| compound | method | remark | hole barrier from the first layer into the second [eV] |
|---|---|---|---|
| β-AlGaO3–β-Ga1.25Al0.75O3 heterointerface, coherently strained to (001)-oriented β-Al1.25Ga0.75O3 | an ML model of a dielectric-dependent hybrid + SOC | this method failed a lab check | -0.06 |
| lanthanum scandate–Y0.5La0.5InO3 heterointerface, coherently strained to (001)-oriented BiYO3 | an ML model of a dielectric-dependent hybrid + SOC | this method failed a lab check | -0.06 |